Estimated by a model fitted to DFT

- 4H-SiC (P6_3mc), interstitial Mn paired with interstitial vanadium: ML-hybrid DFT (HSE06) (remark: shallow levels aren't counted) (+1/0) donor level above the valence band 2.17 eV
- monoclinic HfO2, F_i–Fe_i complex: ML-predicted hybrid DFT (HSE06) (remark: shallow levels aren't counted) (0/−1) acceptor level above the valence band 3.86 eV